A fitted model's guesses for materials that may not exist.

Pd3PtAu12 in P4/mmm by ML-DFT-r2SCAN → elastic tensor component C$_{33}$ 187 GPa
Zn3Bi7 in C2/m by ML-DFT-r2SCAN → elastic tensor component C$_{33}$ 57 GPa
Ti9IrN7 in Pmm2 by ML-DFT-r2SCAN → elastic tensor component C$_{33}$ 468 GPa
Ga$_{5}$Ti$_{3}$Ba in P6/mmm, no. 191 by ML-DFT-r2SCAN → elastic tensor component C$_{33}$ 152 GPa
Ga$_{3}$NiCa$_{2}$ in Fmmm, no. 69 by ML-DFT-r2SCAN → elastic tensor component C$_{33}$ 94 GPa
CaNaAs in Pnma, no. 62 by ML-DFT-r2SCAN → elastic tensor component C$_{33}$ 67 GPa
ZnMnIn4S8 in R3m by ML-DFT-r2SCAN → elastic tensor component C$_{33}$ 129 GPa
La7TiNi4 in Cm by ML-DFT-r2SCAN → elastic tensor component C$_{33}$ 51 GPa
Co4FePt4 in I4/mmm by ML-DFT-r2SCAN → elastic tensor component C$_{33}$ 289 GPa
Au$_{7}$Sc$_{3}$Ca$_{5}$Sr in P1, no. 1 by ML-DFT-r2SCAN → elastic tensor component C$_{33}$ 79 GPa
Cu$_{3}$Rh$_{4}$Zr in Pbcm, no. 57 by ML-DFT-r2SCAN → elastic tensor component C$_{33}$ 279 GPa
HfAuRhZn in I-4m2 by ML-DFT-r2SCAN → elastic tensor component C$_{33}$ 254 GPa
Y3UVS7 in P63 by ML-r2SCAN and HSE06 → elastic tensor component C$_{33}$ 131 GPa
MoHgAsPSe$_{2}$ in P3m1, no. 156 by ML-r2SCAN+rVV10 → elastic tensor component C$_{33}$ 37 GPa
Ba3As4P in Pnma by ML-r2SCAN+rVV10 → elastic tensor component C$_{33}$ 61 GPa
InAg$_{2}$K$_{2}$ in Immm, no. 71 by ML-DFT-r2SCAN → elastic tensor component C$_{33}$ 32 GPa
Ge4Sb3Sm4Sn in P-1 by ML-DFT-r2SCAN → elastic tensor component C$_{33}$ 118 GPa
FeMoO3 in Pnma by ML-DFT-r2SCAN → elastic tensor component C$_{33}$ 297 GPa
TaRhTiO$_{6}$ in P4$_{2}$nm, no. 102 by ML-r2SCAN+U and HSE06 → elastic tensor component C$_{33}$ 460 GPa
Ti2PdFeZn4 in P-4m2 by ML-DFT-r2SCAN → elastic tensor component C$_{33}$ 143 GPa
RhIr5 in C2/m by ML-DFT-r2SCAN → elastic tensor component C$_{33}$ 625 GPa
ZnCu$_{2}$Pt in P4/mmm, no. 123 by ML-DFT-r2SCAN → elastic tensor component C$_{33}$ 244 GPa
I2MnP3F2 in P-1 by ML-DFT-r2SCAN → elastic tensor component C$_{33}$ 30 GPa
GaCuTeSe in Cc, no. 9 by ML-r2SCAN+rVV10 → elastic tensor component C$_{33}$ 95 GPa
Sc$_{4}$InAu$_{3}$Ba$_{2}$ in P-4m2, no. 115 by ML-DFT-r2SCAN → elastic tensor component C$_{33}$ 79 GPa
PdYSb in Pnma, no. 62 by ML-DFT-r2SCAN → elastic tensor component C$_{33}$ 168 GPa
NdCd$_{2}$CuSe$_{4}$ in I-42m, no. 121 by ML-DFT-r2SCAN → elastic tensor component C$_{33}$ 74 GPa
Ti$_{3}$O$_{8}$Te in P1, no. 1 by ML-DFT-r2SCAN → elastic tensor component C$_{33}$ 116 GPa
Zn$_{3}$CuNi$_{2}$Hf$_{3}$ in P-62m, no. 189 by ML-DFT-r2SCAN → elastic tensor component C$_{33}$ 177 GPa
Pd$_{2}$Ti$_{2}$Ta in I4/mmm, no. 139 by ML-DFT-r2SCAN → elastic tensor component C$_{33}$ 227 GPa
SnMgTe$_{4}$ in R3, no. 146 by ML-r2SCAN+rVV10 → elastic tensor component C$_{33}$ 49 GPa
Ge$_{4}$H$_{6}$N$_{2}$O$_{7}$SSr in P-1, no. 2 by ML-r2SCAN+rVV10 → elastic tensor component C$_{33}$ 62 GPa